Estimated by a model fitted to DFT

aluminum(100) on a titanium hydride (101) substrate by ML-r2SCAN+rVV10 => separation work 1.92 J/m2
Sb(0001) on Y2Si2O7(110) (thortveitite structure) by ML-r2SCAN+rVV10 (remark: this method failed a lab check: a work of adhesion's change between two substrates) => ideal work of separation (W_sep) 0.32 J/m2
platinum(001) on top of tungsten dioxide (100) by ML-r2SCAN+rVV10 (remark: this method has passed no lab check, and failed one on pairs that react) => ideal work of separation (W_sep) 2.26 J/m2
hafnium monosilicide (210) on a RbHgF3(100) substrate by ML-r2SCAN+rVV10 (remark: this method failed a lab check: work of separation) => separation work 2.9 J/m2
copper gallium diselenide (101) on a strontium nitride iodide (0001) substrate by ML-r2SCAN+rVV10 => separation work 0.27 J/m2
AuZn(100) on a copper gallium diselenide (110) substrate by ML-r2SCAN+rVV10 (remark: this method failed a lab check: work of separation) => separation work 1.23 J/m2
I-42d CuAlS2(101) on P21/c LaTaO4(001) by ML-r2SCAN+rVV10 => separation work 0.93 J/m2
fcc cobalt(100) on a trigonal silica(10-11) substrate by ML-r2SCAN+rVV10 (remark: this method failed a lab check: work of separation) => separation work 2.11 J/m2
SRO(010) on a magnesium antimonide (0001) substrate by ML-r2SCAN+rVV10 (remark: this method failed a lab check: work of separation) => separation work 2.55 J/m2
tantalum monoboride (010) on a tantalum carbide (100) substrate by ML-r2SCAN+rVV10 => separation work 6.14 J/m2
yttrium orthoaluminate (110) on a LiTa3O8(010) substrate by ML-r2SCAN+rVV10 => separation work 2.37 J/m2
tellurium trioxide (0001) on a lead(II) oxide (100) substrate by ML-r2SCAN+rVV10 => separation work 1.23 J/m2